Estimates for ideal, clean interfaces

When orthorhombic GeS(100) covered by tetragonal Mn2Au(110) is calculated with surrogate r2SCAN+rVV10 (remark: this method failed a lab check: work of separation), the work of interfacial separation is 1.1 J/m2.